Approximate values: calculated results with some random noise added.

For Hf on Al's site next to Mg on Al's site in wurtzite AlN (P63mc), we find the approximate r2SCAN transition level above valence band (+1/0) to be about -0.3 eV.
Next is the V_C-Al_C complex in diamond (carbon), where approximate r2SCAN puts the transition level above valence band (-1/-2) at about 2.11 eV.
According to approximate r2SCAN, the transition level above valence band (-2/-4) for Ge on Y's site next to Ge on Y's site in cubic Y2O3 (Ia-3) (remark: some electrons of Ge_Y–Ge_Y(-4) may be the host's own; the host may rearrange around Ge_Y–Ge_Y(-4)) equals 4.62 eV.
For the Zn_Ga-Li_Ga complex in beta-gallium(III) oxide, the transition level above valence band (0/-1) expected from approximate PBE0 is about 2.06 eV.
The approximate r2SCAN value of the transition level above valence band (+3/+2) for the Si_Hf-Si_Hf complex in hafnon (hafnium silicate) is -0.46 eV.
For a system consisting of C on O's site next to interstitial F in monoclinic HfO2 (P21/c) (remark: the host may rearrange around C_O–F_i(-1); C_O–F_i can rearrange into a lower defect), the approximate PBE0 transition level above valence band (0/-1) is about 3.89 eV.
Using approximate PBE0, we find that the transition level above valence band (0/-1) for the Sc_Al-Ga_Al complex in wurtzite aluminum nitride (No. 186) (remark: at or just beyond a band edge in HSE06) is about 6.17 eV.
Within the approximate HSE06 approximation, the transition level above valence band (+1/-1) for the O_As-B_Ga complex in zinc-blende gallium arsenide (No. 216) takes the value about 0.94 eV.
When the O_i-O_i complex in m-hafnia (remark: O_i–O_i(0) is lower with its parts further apart) is treated with approximate r2SCAN, the transition level above valence band (0/-2) is 1.55 eV.
What does approximate HSE06 give for the transition level above valence band (+1/0) of the V_Al-Ca_Al complex in wurtzite aluminum nitride (remark: Ca_Al–v_Al(+1) can rearrange into a lower defect; the host may rearrange around Ca_Al–v_Al(+1); the host may rearrange around Ca_Al–v_Al(0); Ca_Al–v_Al can rearrange into a lower defect)? 1.88 eV.
For the Si_Hf-N_O complex in hafnon (hafnium silicate), we find the approximate HSE06 transition level above valence band (-1/-2) to be about 5.86 eV.
Note that the approximate HSE06 transition level above valence band (+2/0) for the O_i-S_O complex in β-gallium(III) oxide (No. 12) (remark: S_O–O_i(+2) has rearranged away from the named sites) is about 2.7 eV.
For the transition level above valence band (0/-1) for the H_i-Ta_Hf complex in HZO (HfZrO4) (No. 7, ordered alloy phase), the approximate r2SCAN value is about 4.26 eV.
The transition level above valence band (+1/0) for the H_i-Ca_Al complex in alpha-aluminum oxide (No. 167), according to approximate HSE06, is about 0.69 eV.
For the transition level above valence band (-1/-2) for the V_W-N_S complex in tungstenite (tungsten disulfide) (No. 194), the approximate r2SCAN value is about -0.1 eV.
For the Sc_Zr-La_Zr complex in baddeleyite (zirconium dioxide) (remark: the host may rearrange around La_Zr–Sc_Zr(+1); a lower state of La_Zr–Sc_Zr(+1) may be missing; the host may rearrange around La_Zr–Sc_Zr(0)), the transition level above valence band (+1/0) at the approximate r2SCAN level of theory is 0.49 eV.
Based on approximate PBE0, the transition level above valence band (+1/0) for the Zn_Al-Ga_Al complex in alpha-aluminum oxide is estimated at 0.8 eV.
